Estimated by a model fitted to DFT

[ML-estimated r²SCAN+rVV10] scandium trialuminide (110) [Pm-3m]/nickel(II) sulfide (02-21) [R3m] interface: work of interfacial separation = 2.73 J/m2
[ML-estimated r²SCAN+rVV10] zinc silicon nitride (010) [Pna2_1]/HZO(001) [P2_1] [ferroelectric hafnia (100)] interface: work of interfacial separation = 3.13 J/m2
[ML-estimated r²SCAN+rVV10] tantalum tetratelluride (100) [P4/mcc]/tantalum nitride (11-20) [P-62m] interface: work of interfacial separation = 0.44 J/m2
[ML-estimated r²SCAN+rVV10] bismuth ruthenate (110) [Fd-3m]/germanium dioxide (100) [P4_2/mnm] interface (remark: this method failed a lab check: work of separation): work of interfacial separation = 1.24 J/m2
[ML-estimated r²SCAN+rVV10] P-31m Ta2N(11-2-1) on P-3m1 La2O2S(0001) (remark: this method failed a lab check: work of separation): work of interfacial separation = 1.55 J/m2
[ML-estimated r²SCAN+rVV10] La(001) on LaScO3(010) (orthorhombic perovskite structure) (remark: this method failed a lab check: a work of adhesion's change between two substrates): work of separation (WoS) = 2.07 J/m2
[ML-estimated r²SCAN+rVV10] rhenium(0001) on a Sn-terminated titanium tin carbide (0001) (211 MAX type) substrate (remark: this method has passed no lab check, and failed one on pairs that react): work of separation (WoS) = 3.36 J/m2
[ML-estimated r²SCAN+rVV10] P-3m1 Ni2In3(10-10) on P-3m1 Mg3Sb2(10-11) (remark: this method failed a lab check: work of separation): work of interfacial separation = 1.33 J/m2